Compound & Functional & Remark & Electron barrier [eV] \\
\hline
monolayer PtTe2 on NbS2 & ML-r2SCAN+rVV10 with HSE06 band edges & this method failed a lab check & 1.03 \\
SnS monolayer supported on NiTe$_2$ & ML-r2SCAN+rVV10 with HSE06 band edges & this method failed a lab check & 1.24 \\
WSi$_2$N$_4$ monolayer supported on In (101) & ML-r2SCAN+rVV10 with HSE06 band edges & this method failed a lab check & 0.76 \\
BiOBr monolayer supported on NbC (100) & ML-r2SCAN+rVV10 with HSE06 band edges & this method failed a lab check & -0.55 \\
monolayer InSe on Cr(110) & ML-r2SCAN+rVV10 with HSE06 band edges & this method failed a lab check & 0.93 \\
WSi$_2$N$_4$ monolayer supported on Td-MoTe$_2$ & ML-r2SCAN+rVV10 with HSE06 band edges & this method failed a lab check & 1.68 \\
monolayer PbI2 on Pd(111) & ML-r2SCAN+rVV10 with HSE06 band edges & this method failed a lab check & 0.66 \\
BiOBr monolayer supported on As (0001) & ML-r2SCAN+rVV10 with HSE06 band edges & this method failed a lab check & -0.14 \\
arsenene monolayer supported on Cd (0001) & ML-r2SCAN+rVV10 with HSE06 band edges & this method failed a lab check & 0.49 \\
GaS monolayer supported on TiN (110) & ML-r2SCAN+rVV10 with HSE06 band edges & this method failed a lab check & 0.87 \\
BiOI monolayer supported on Ta (110) & ML-r2SCAN+rVV10 with HSE06 band edges & this method failed a lab check & -0.63 \\
h-BN monolayer supported on ZrSiTe & ML-r2SCAN+rVV10 with HSE06 band edges & this method failed a lab check & 3.74 \\
monolayer InSe on HfN(100) & ML-r2SCAN+rVV10 with HSE06 band edges & this method failed a lab check & 0.43 \\
BiOBr monolayer supported on Bi (01$\bar{1}$2) & ML-r2SCAN+rVV10 with HSE06 band edges & this method failed a lab check & -0.34 \\
MoSSe monolayer (Se side down) supported on PdTe$_2$ & ML-r2SCAN+rVV10 with HSE06 band edges & this method failed a lab check & 1.09 \\
α-In$_2$Se$_3$ monolayer (octahedral In down) supported on TiTe$_2$ & ML-r2SCAN+rVV10 with HSE06 band edges & this method failed a lab check & -0.12 \\
monolayer α-In2Se3 (tetrahedral In down) on Pb(100) & ML-r2SCAN+rVV10 with HSE06 band edges & this method failed a lab check & 0.16 \\
α-In$_2$Se$_3$ monolayer (octahedral In down) supported on ZrSiS & ML-r2SCAN+rVV10 with HSE06 band edges & this method failed a lab check & -0.18 \\
monolayer InSe on PdTe2 & ML-r2SCAN+rVV10 with HSE06 band edges & this method failed a lab check & 0.66 \\
GeS monolayer supported on Al (111) & ML-r2SCAN+rVV10 with HSE06 band edges & this method failed a lab check & 0.90 \\
TiS$_3$ monolayer supported on Ni (100) & ML-r2SCAN+rVV10 with HSE06 band edges & this method failed a lab check & 0.11 \\
HfS$_2$ monolayer supported on Cd (0001) & ML-r2SCAN+rVV10 with HSE06 band edges & this method failed a lab check & 0.23 \\
SnSe$_2$ monolayer supported on HfTe$_2$ & ML-r2SCAN+rVV10 with HSE06 band edges & this method failed a lab check & 0.21 \\